Surrogate-model predictions

alpha-BeO, complex of substitutional Li on the Be site and substitutional Fe on the Be site by estimated HSE06 → E_b (neutral pair from neutral constituents, > 0 is attractive) 3.41 eV
NiSi2 (nickel silicide) in Fm-3m, vacancy-mediated W diffusion on the Si sublattice, fluorite-type by estimated r2SCAN → migration barrier 2.2 eV
bixbyite In2O3 in Ia-3, complex of substitutional Sr on the In site and substitutional P on the O site by ML-predicted HSE06 → E_b ((P_O-Sr_In)^4+ formed from P_O^5+ + Sr_In^-, > 0 is attractive) 2.36 eV
HfSiO4 in I41/amd, Na on Si's site next to Si on Hf's site by ML-estimated HSE06 (remark: shallow levels aren't counted) → (+/2+) thermodynamic transition level above the valence band edge 0.4 eV